Estimates for ideal, clean interfaces

Compound, Functional, Remark, Work of separation W_sep [J m-2]
KSnAs(10-10)/CsCl(100) stack, ML-r²SCAN+rVV10, -, 0.36
MgSe₂(110)/YPtSb(110) stack, ML-r²SCAN+rVV10, -, 1.65
ErMg(100)/Ti₅Si₃(0001) stack, ML-r²SCAN+rVV10, -, 2.85
Rh(100)/AlInN₂(010) [wurtzite (10-10)] stack, ML-r²SCAN+rVV10, this method failed a lab check: work of separation, 3
CaSe(100)/Ba₂PCl(10-14) stack, ML-r²SCAN+rVV10, -, 0.5
ErMg(111)/Ga(100) stack, ML-r²SCAN+rVV10, -, 2.61
P63/mmc Nb2AlC(10-10) on Cmcm CaSO4(100), ML-r²SCAN+rVV10, this method failed a lab check: work of separation, 0.49
PtGe₂(110)/BaSe₃(100) stack, ML-r²SCAN+rVV10, this method failed a lab check: work of separation, 0.76
P21/c MoO2(100) on Pm-3m SmRh(111), ML-r²SCAN+rVV10, -, 2.91
PaAs(100)/SrTiO₃(100) stack, ML-r²SCAN+rVV10, this method failed a lab check: work of separation, 2.36
Sc(0001) on a HfO₂(110) (polar orthorhombic hafnia structure) substrate, ML-r²SCAN+rVV10, this method failed a lab check: a work of adhesion's change between two substrates, 2.32
PrMg₂(110)/DyCl₃(001) stack, ML-r²SCAN+rVV10, this method failed a lab check: work of separation, 1.19
Pm-3m NbRh3(110) on P63/mmc CuAlO2(10-10), ML-r²SCAN+rVV10, this method failed a lab check: work of separation, 1.53
TbZn(100)/cubic C(110) stack, ML-r²SCAN+rVV10, this method failed a lab check: work of separation, 4.75
β-W(100)/Li(100) stack, ML-r²SCAN+rVV10, -, 2.51
HfGe₂(021)/cubic La₂O₃(110) stack, ML-r²SCAN+rVV10, this method failed a lab check: work of separation, 1.02
YbHg(110)/Si₂N₂O(110) stack, ML-r²SCAN+rVV10, this method failed a lab check: work of separation, 2.34
LiRhO₂(10-14)/AlInAs₂(100) [zincblende (110)] stack, ML-r²SCAN+rVV10, -, 2
Bi₂Al₄O₉(010)/KZnF₃(110) stack, ML-r²SCAN+rVV10, -, 0.32
Ti₅Si₃(10-11)/BaZnO₂(10-10) stack, ML-r²SCAN+rVV10, this method failed a lab check: work of separation, 3.06
ZrTe(10-11)/PdCoO₂(01-15) stack, ML-r²SCAN+rVV10, -, 3.69
R-3m PdCoO2(01-12) on Pnma Ni2Si(100), ML-r²SCAN+rVV10, -, 2.31
Sr(111) on a MgSiN₂(100) (β-NaFeO2 structure) substrate, ML-r²SCAN+rVV10, this method failed its lab check, 1.64
I4/mcm W2B(101) on P42/mnm TaO2(110), ML-r²SCAN+rVV10, -, 2.55
CuS₂(110)/PdAs₂(110) stack, ML-r²SCAN+rVV10, -, 1.73
Ru₇B₃(10-10)/Mo₃Si(100) stack, ML-r²SCAN+rVV10, -, 5.49
Th(110)/ZrPtGe(001) stack, ML-r²SCAN+rVV10, -, 3.98
Pm-3m ScPt3(110) on Pnnm FeP2(001), ML-r²SCAN+rVV10, this method failed a lab check: work of separation, 3.55
Cr₂AlC(0001)/Nb₃Ge(100) stack, ML-r²SCAN+rVV10, -, 4.54
Rh₂P(111)/tetragonal PbTiO₃(100) stack, ML-r²SCAN+rVV10, this method failed a lab check: work of separation, 1.16
Pmmn CuTe(001) on P63/m Nb3Se4(10-10), ML-r²SCAN+rVV10, -, 0.85
Pm-3m TiRe(110) on Cmcm ScSi(111), ML-r²SCAN+rVV10, -, 4.31